Approximate values from a learned model for possibly hypothetical materials.

Within ML-r²SCAN, Al₆Au₁₂Hf₂Y₃Zn₁₈ (Imm2) is found to have a T_Debye of 276 K.